# Surrogate-model predictions for materials that may not exist

Calculations on LiZnAs (lithium zinc arsenide) [F-43m] with ML-r2SCAN+rVV10 yield a bulk elastic modulus of 64 GPa. With ML-r2SCAN with HSE06 band edges, we obtain for a missing phosphorus atom (V_P) in BeCa2P2 [P3m1] (remark: further charges may be stable) a charge-state transition level (-/0) referenced to the VBM of 1.49 eV. With ML-r2SCAN, we obtain for NdGa8CoNiIr4 [R3] an enthalpy of formation of -0.52 eV atom⁻¹. With ML-r2SCAN+rVV10, we obtain for AlP(110)/Ta3I7(001) (remark: this method failed a lab check) a work of separation (WoS) of 0.17 J m⁻². Calculations on a GaSb/Al0.875Ga0.125As0.0625Sb0.9375 heterostructure, strained to GaSb (001) with ML-HSE06 with spin–orbit coupling (remark: this method failed a lab check) yield a ΔE_c (Al0.875Ga0.125As0.0625Sb0.9375 relative to GaSb) of 0.43 eV. With ML-r2SCAN, we obtain for SrAs3O7K3 [P2_1/c] a shear modulus of 17.3 GPa. Calculations on the (121) surface of GaTi8LaSb3 [I4/m] with ML-r2SCAN+rVV10 yield a surface formation energy of 1.61 J m⁻². Calculations on a Zn(0001)/LiAlO2(100) (γ-LiAlO2 type) stack with ML-r2SCAN+rVV10 (remark: this method failed a lab check) yield an interfacial cleavage energy of 0.40 J m⁻². With an ML model of the study of adsorption in HSE06+D4 (starting from r2SCAN's structures), we obtain for the (110) surface of PdRhCa4 [C2/c] an adsorption energy E_ads of OH calculated using HSE06 with the D4 dispersion correction of -2.24 eV. With ML-r2SCAN with HSE06 band edges, we obtain for Ta3B4 on AlGaSb2(001) (remark: this method failed a lab check) a barrier height Φ_Bn of 0.50 eV. With ML-r2SCAN, we obtain for the (011) surface of Zr6Co2Al [Immm] a workfunction of 3.84 eV. With ML-r2SCAN+rVV10, we obtain for TiB(001)/GaSb(110) (remark: this method failed a lab check) a work of separation (WoS) of 2.23 J m⁻². With an ML model of the study of adsorption in HSE06 (starting from r2SCAN's structures), we obtain for the (102) surface of Fe4CuNi4Ir3 [P4/mmm] a N adsorption energy (HSE06) of -0.56 eV. Calculations on Nb3Sc2Si3 [P6_3/mcm] with ML-r2SCAN yield an enthalpy of formation of -0.72 eV atom⁻¹. Calculations on In0.375Ga0.625As0.0625Sb0.9375/In0.75Al0.25As on GaAs0.8125P0.1875(001) with ML-HSE06 with spin–orbit coupling (remark: this method failed a lab check) yield a ΔE_c (In0.75Al0.25As relative to In0.375Ga0.625As0.0625Sb0.9375) of -0.10 eV. Calculations on glassy Ge0.31Te0.32Se0.37 with ML-r2SCAN+rVV10 (remark: a learned potential made the glass) yield an elastic modulus of 18.5 GPa. Calculations on Pt3Sn(111) on Zr-ended SrZrO3(101) (orthorhombic perovskite structure) with ML-r2SCAN+rVV10 with HSE06 band edges yield a barrier height Φ_Bn of 2.62 eV. With ML-r2SCAN with HSE06 band edges, we obtain for interstitial Zr in TiZrO4 [P-1] (remark: further charges may be stable) a charge-state transition level (0/+) referenced to the VBM of 4.16 eV. Calculations on Al2Mn9Ti9 [P4_2/m] with ML-r2SCAN yield a bulk elastic modulus of 88 GPa. Calculations on LaAl0.75Sc0.25O3/SrHfO3 on CaSnO3(001) with an ML model of a dielectric-dependent hybrid with spin–orbit coupling (remark: this method failed a lab check) yield a ΔE_c (SrHfO3 relative to LaAl0.75Sc0.25O3) of -0.12 eV. With ML-r2SCAN, we obtain for SnHfPbO5 [C2/c] a m_e* of 0.70 m_0. With ML-r2SCAN, we obtain for Mg2P2O7 [P21/c] a bulk elastic modulus of 114 GPa. Calculations on the (011) surface of Gd2UO6 [Immm] with ML-r2SCAN yield a VBM depth below vacuum of 6.50 eV. With ML-r2SCAN+rVV10, we obtain for SnAlSe3 [R-3] an enthalpy of formation of -0.64 eV atom⁻¹. With ML-r2SCAN+rVV10, we obtain for the (01-13) surface of V6Ge5Se5 [P-3m1] a workfunction of 4.68 eV. Calculations on Mn2Tl2O7 [P2_1/m] with ML-HSE06 yield an estimated band-gap energy of 1.62 eV. Calculations on Pt2RuAl [I4/mmm] with ML-r2SCAN+rVV10 yield an estimated band-gap energy of 0.00 eV. Calculations on Cr(110) on CaSnO3(001) (orthorhombic perovskite structure) with ML-r2SCAN+rVV10 (remark: this method failed a lab check) yield an interfacial cleavage energy of 3.35 J m⁻². With ML-r2SCAN, we obtain for the (10-17) surface of BaZr4C3N2 [R-3m] a workfunction of 2.39 eV. With ML-HSE06, we obtain for a fluorine dopant on a selenium site (F_Se) in BeZnSe2 [I-42d] (remark: further charges may be stable) a charge-state transition level (0/+) referenced to the VBM of 2.21 eV. Calculations on CaSiAs [P-62m] with ML-r2SCAN yield a shear modulus of 31.3 GPa. Calculations on LaS(100)/AgAlTe2(103) with ML-r2SCAN+rVV10 (remark: this method failed a lab check) yield a work of separation (WoS) of 1.06 J m⁻².